a-S0.83Se0.12P0.05
functional: ML-r2SCAN+rVV10
remark: a learned potential made the glass
average number of nearest neighbors per atom: 2.1

a-Se0.48Ge0.28Sb0.24
functional: ML-r2SCAN+rVV10
remark: a learned potential made the glass
average number of nearest neighbors per atom: 2.8

amorphous Ni0.51Fe0.28Si0.21 alloy
functional: ML-r²SCAN
remark: a learned potential made the glass
average number of nearest neighbors per atom: 12.3

a-H0.39Si0.27Mo0.18N0.16 (ρ = 2.510 g/cm³)
functional: ML-r2SCAN+rVV10
remark: a learned potential made the glass; the potential biases the coordination
average number of nearest neighbors per atom: 4.3

a-Ge0.44Te0.39Sb0.17
functional: ML-r2SCAN+rVV10
remark: a learned potential made the glass
average number of nearest neighbors per atom: 3.1

amorphous Hf16Sn8Se55Te21
functional: ML-r2SCAN+rVV10
remark: a learned potential made the glass
average number of nearest neighbors per atom: 3.5

a-N0.56Al0.44 (ρ = 2.884 g/cm³)
functional: ML-r2SCAN+rVV10
remark: a learned potential made the glass; the potential biases the coordination
average number of nearest neighbors per atom: 4.1

a-Ge0.56Te0.32Sb0.12
functional: ML-r2SCAN+rVV10
remark: a learned potential made the glass
average number of nearest neighbors per atom: 3.3

amorphous Fe75Al12Y13
functional: ML-r²SCAN
remark: a learned potential made the glass
average number of nearest neighbors per atom: 12.3

a-CH (atomic ratio C:H = 73:27, ρ = 1.646 g/cm³)
functional: ML-r2SCAN+rVV10
remark: a learned potential made the glass; the potential biases the coordination
average number of nearest neighbors per atom: 3.1

amorphous Si55N45
functional: ML-r²SCAN
remark: a learned potential made the glass
average number of nearest neighbors per atom: 5.0

amorphous Co56B31Hf13
functional: ML-r²SCAN
remark: a learned potential made the glass
average number of nearest neighbors per atom: 11.6

amorphous Fe0.68B0.2Hf0.12 alloy
functional: ML-r²SCAN
remark: a learned potential made the glass
average number of nearest neighbors per atom: 12.0

a-Sb0.46Ge0.32Te0.22
functional: ML-r2SCAN+rVV10
remark: a learned potential made the glass
average number of nearest neighbors per atom: 3.2

a-Sb0.53Te0.41Ge0.06
functional: ML-r2SCAN+rVV10
remark: a learned potential made the glass
average number of nearest neighbors per atom: 2.8

amorphous Ge17As6Se77
functional: ML-r2SCAN+rVV10
remark: a learned potential made the glass
average number of nearest neighbors per atom: 2.4

a-C3H2 (ρ = 1.830 g/cm³)
functional: ML-r2SCAN+rVV10
remark: a learned potential made the glass; the potential biases the coordination
average number of nearest neighbors per atom: 3.3

amorphous Zr0.67P0.2B0.13 alloy
functional: ML-r²SCAN
remark: a learned potential made the glass
average number of nearest neighbors per atom: 11.3

a-S0.74Te0.18In0.08
functional: ML-r2SCAN+rVV10
remark: a learned potential made the glass
average number of nearest neighbors per atom: 2.4

amorphous Ge33Si13Se54
functional: ML-r2SCAN+rVV10
remark: a learned potential made the glass
average number of nearest neighbors per atom: 2.9

amorphous Fe0.75P0.14Ni0.11 alloy
functional: ML-r²SCAN
remark: a learned potential made the glass
average number of nearest neighbors per atom: 12.4

a-W0.71H0.29 (ρ = 2.376 g/cm³)
functional: ML-r2SCAN+rVV10
remark: a learned potential made the glass; the potential biases the coordination
average number of nearest neighbors per atom: 7.9

a-Te0.57As0.19Ge0.15S0.09
functional: ML-r2SCAN+rVV10
remark: a learned potential made the glass
average number of nearest neighbors per atom: 2.5

amorphous Ga66S15Te19
functional: ML-r2SCAN+rVV10
remark: a learned potential made the glass
average number of nearest neighbors per atom: 4.1